Surrogate-model predictions

According to ML-r²SCAN+rVV10 and r²SCAN, gallium oxide chloride (Pmmn, #59) has a hole-polaron binding energy E_b of 219 meV.

At the ML-r²SCAN level, Cu₃Tl₃SrBa₂Te₃Se₆ (P-1, #2) shows a hole-polaron binding energy E_b of 24 meV.

According to ML-r²SCAN, Sr₆BN₅ (P6₃/mcm, #193) has a hole-polaron binding energy E_b of 174 meV.

At the ML-r²SCAN level, WAlGaO₆ (P-31c, #163) shows a hole-polaron binding energy E_b of 306 meV.

According to ML-r²SCAN, ScCdAg2BS5 (Pmm2) has a hole-polaron binding energy E_b of 43 meV.

According to ML-r²SCAN+rVV10 and r²SCAN, AlAgGeSe₄ (I-4, #82) has a hole-polaron binding energy E_b of 24 meV.

At the ML-r²SCAN level, strontium pyroantimonate weberite shows a hole-polaron binding energy E_b of 278 meV.

At the ML-r²SCAN level, CrLuN₃ (C2/c, #15) shows a hole-polaron binding energy E_b of 89 meV.